Properties predicted by machine learning for possibly hypothetical materials (not simulated directly).

ML-DFT (r2SCAN) run on monoclinic Ga₇Ir₄La₃ [C2/m, No. 12] finished: shear modulus = 34.7 GPa